| formula | method | remark | predicted optical band gap (Tauc) [eV] |
|---|---|---|---|
| amorphous Ni95Mg5 oxide | ML-r²SCAN with HSE06's shift | a learned potential made the glass; this method failed a lab check | 3.85 |
| amorphous Hf84Ga16 oxide | ML-r²SCAN with HSE06's shift | a learned potential made the glass; this method failed a lab check | 5.35 |
| Ge-Se-Sb glass (28 at.% Se and 21 at.% Sb, balance Ge) | ML-r²SCAN with HSE06's shift | a learned potential made the glass; this method failed a lab check | 0.39 |
| S-Sb-Se glass (18 at.% Sb and 13 at.% Se, balance S) | ML-r²SCAN with HSE06's shift | a learned potential made the glass; this method failed a lab check | 1.72 |
| SiBBaON glass (35.3 at.% Si, 3.7 at.% B, 2.1 at.% Ba, 20.6 at.% O and 38.3 at.% N) | ML-r²SCAN with HSE06's shift | a learned potential made the glass; this method failed a lab check | 4.73 |
| amorphous La63Si22Al15 oxynitride with 50% N | ML-r²SCAN with HSE06's shift | a learned potential made the glass; this method failed a lab check | 3.31 |
| non-crystalline SiO₂-GeO₂-B₂O₃ (26.5 mol% GeO₂ and 5.8 mol% B₂O₃, balance SiO₂) | ML-r²SCAN with HSE06's shift | a learned potential made the glass; this method failed a lab check | 6.14 |
| Te-Sb-Ge glass (34 at.% Sb and 4 at.% Ge, balance Te) | ML-r²SCAN with HSE06's shift | a learned potential made the glass; this method failed a lab check | 0.65 |
| zirconium calcium tantalum oxide glass (Zr0.84Ca0.11Ta0.05O1.915) | ML-r²SCAN with HSE06's shift | a learned potential made the glass; this method failed a lab check | 5.08 |
| amorphous Zr33Hf30La20Ti17 oxide | ML-r²SCAN with HSE06's shift | a learned potential made the glass; this method failed a lab check | 4.54 |
| tantalum titanium germanium oxide glass (Ta0.5Ti0.41Ge0.09O2.25) | ML-r²SCAN with HSE06's shift | a learned potential made the glass; this method failed a lab check | 4.30 |
| hafnium niobium bismuth oxide glass (Hf0.6Nb0.33Bi0.07O2.13) | ML-r²SCAN with HSE06's shift | a learned potential made the glass; this method failed a lab check | 4.24 |
| amorphous Ga63In26La11 oxide | ML-r²SCAN with HSE06's shift | a learned potential made the glass; this method failed a lab check | 3.17 |
| Se-Fe-Te-S glass (32 at.% Fe, 12 at.% Te and 10 at.% S, balance Se) | ML-r²SCAN with HSE06's shift | a learned potential made the glass; this method failed a lab check | 1.43 |
| amorphous Te7Sn7Se86 | ML-r²SCAN with HSE06's shift | a learned potential made the glass; this method failed a lab check | 1.24 |
| amorphous Al55Co39Bi6 oxynitride with 45% N | ML-r²SCAN with HSE06's shift | a learned potential made the glass; this method failed a lab check | 3.30 |
| amorphous Ag28Te72 | ML-r²SCAN with HSE06's shift | a learned potential made the glass; this method failed a lab check | 0.40 |
| S-Ge-Se glass (29 at.% Ge and 21 at.% Se, balance S) | ML-r²SCAN with HSE06's shift | a learned potential made the glass; this method failed a lab check | 2.13 |
| aluminum silicon titanium zirconium oxide glass (Al0.4Si0.32Ti0.25Zr0.03O1.8) | ML-r²SCAN with HSE06's shift | a learned potential made the glass; this method failed a lab check | 4.46 |
| ZrLaMgHfON glass (17.1 at.% Zr, 9.7 at.% La, 7.8 at.% Mg, 4.3 at.% Hf, 53.9 at.% O and 7.3 at.% N) | ML-r²SCAN with HSE06's shift | a learned potential made the glass; this method failed a lab check | 4.00 |
| amorphous Ti oxynitride with 20% N | ML-r²SCAN with HSE06's shift | a learned potential made the glass; this method failed a lab check | 3.29 |
| Te-S-Sb glass (42 at.% S and 6 at.% Sb, balance Te) | ML-r²SCAN with HSE06's shift | a learned potential made the glass; this method failed a lab check | 0.68 |
| amorphous B75Si25 oxide | ML-r²SCAN with HSE06's shift | a learned potential made the glass; this method failed a lab check | 8.05 |
| niobium silicon zirconium oxide glass (Nb0.47Si0.41Zr0.12O2.235) | ML-r²SCAN with HSE06's shift | a learned potential made the glass; this method failed a lab check | 4.51 |